Estimates from a network trained on simulations (not calculations)

| Crystal | Symmetry | System | Theory | Remark | Result |
|---|---|---|---|---|---|
| Ga0.1875In0.8125As/GaAs heterostructure, coherently strained to (001)-oriented GaSb | - | - | ML-HSE06 + SOC | this method failed a lab check | valence band step from the second layer to the first layer -0.26 eV |
| Y4Rh3Pd | P4/mmm | - | ML-r2SCAN | - | bulk elastic modulus 112 GPa |
| Ac28C2O41 | P-1, No. 2 | neutral actinium vacancy defect (Vac_Ac), Ac-rich | ML-r2SCAN | - | E_f 6.59 eV |
| FeK2Te2 | Ibam, No. 72 | at T = 300 K | ML-r2SCAN+rVV10 | - | lattice thermal conductivity κ_pure of isotopically pure material 1.19 W/m·K |
| a-In-As-Te-Sn (27 at.% As, 24 at.% Te and 10 at.% Sn, balance In) | - | - | ML-r2SCAN+rVV10 | a learned potential made the glass | gravimetric density 6.14 g/cm3 |
| a-Te-Se-As (32 at.% Se and 25 at.% As, balance Te) | - | - | ML-r2SCAN+rVV10 | a learned potential made the glass | gravimetric density 5.08 g/cm3 |
| K2NaCaCl5 | Imm2 | - | ML-r2SCAN+rVV10 | - | mh* 3.6 mₑ |
| NiRhBa2 | P-1, No. 2 | - | ML-r2SCAN+rVV10 | - | elastic shear modulus 8.1 GPa |
| β-Al0.25In0.25Ga1.5O3/β-Ga0.5Al1.5O3 heterostructure, coherently strained to (001)-oriented β-Ga2O3 | - | - | an ML model of a dielectric-dependent hybrid + SOC | this method failed a lab check | conduction band step from the first layer to the second layer 1.25 eV |
| a-S-Te-Ge-As-Ga (22 at.% Te, 21 at.% Ge, 15 at.% As and 15 at.% Ga, balance S) | - | - | ML-r2SCAN+D3 | a learned potential made the glass | per-atom formation energy -0.20 eV/atom |
| YZrAs2 | R-3m | - | ML-r2SCAN | - | plasma frequency 4.69 eV |
| Ca7VMo8O32 | P1 | - | ML-HSE06 | - | optical dielectric constant 3.71 |
| FeTbB2 | P21/m, No. 11 | - | ML-r2SCAN | - | ΔEf -0.45 eV/atom |
| Sb7O(0001) slab | R3m, No. 160 | - | ML-r2SCAN+rVV10 | - | surface energy σ 0.20 J/m2 |
| Sb2P3N7 | P-421m, No. 113 | - | ML-r2SCAN | - | bulk elastic modulus 105 GPa |
| BP(110)/YGa2 interface | - | - | ML-r2SCAN with HSE06 band edges | this method failed a lab check | electron Schottky barrier 1.37 eV |
| ReK2N3 | Cmcm, No. 63 | - | ML-r2SCAN+rVV10 | - | bulk elastic modulus 48.1 GPa |
| Mg3La9C2 | P-3m1, No. 164 | - | ML-r2SCAN | - | predicted bandgap energy 0.00 eV |
| film of Fd-3m LaRu2(100) on C2/m CuAl(001) | - | - | ML-r2SCAN+rVV10 | this method failed a lab check | work of separation 3.90 J/m2 |
| La2Sc2ZnCuGe12 | Amm2 | - | ML-r2SCAN | - | ΔEf -0.42 eV/atom |
| YGe2 | P6222 | (11-21) surface | ML-RPBE | - | RPBE-calculated hydrogen adsorption energy ΔE_H* 0.03 eV |
| a-La-C-H (34 at.% C and 15 at.% H, balance La, density 2.450 g/cm³) | - | - | ML-r2SCAN+rVV10 | a learned potential made the glass | Young modulus 64 GPa |
| film of I4/mmm ZrAl3(001) on Fm-3m BaSe(100) | - | - | ML-r2SCAN+rVV10 | this method failed a lab check | work of separation 0.83 J/m2 |
| monolayer WS2 on NiSi2(111) | - | - | ML-r2SCAN+rVV10 | - | work of adhesion W_adh for rigid separation 0.35 J/m2 |
| film of Fd-3m Si(100) on Imma Zn2SnO4(001) [spinel (100)] | - | - | ML-r2SCAN+rVV10 | this method failed a lab check | work of separation 2.18 J/m2 |
| Al3Ta4(10-11) slab | P6/mmm, No. 191 | - | ML-r2SCAN | - | surface energy σ 2.39 J/m2 |
| VTl4BaSe10 | C2, No. 5 | - | ML-r2SCAN | - | mh* 1.95 mₑ |
| AlSb2 | Pa-3, No. 205 | - | ML-r2SCAN | - | electron-phonon resistivity at 300 K 32.9 μΩ cm |
| Sn15CuCr16Ba32 | P-3m1, No. 164 | - | ML-r2SCAN | - | ΔEf -0.32 eV/atom |
| Mo (molybdenum) | Im-3m, No. 229 | dilute Cr impurity | ML-r2SCAN | - | solution energy E_sol (elemental solute reference) 0.20 eV |
| Mo(111) contact to ML MoSSe (Se side down) | - | - | ML-r2SCAN+rVV10 with HSE06 band edges | this method failed a lab check | electron Schottky barrier 0.78 eV |
| Ga9Ir4Sc11 | Cmmm, No. 65 | - | ML-r2SCAN | - | plasma frequency 2.81 eV |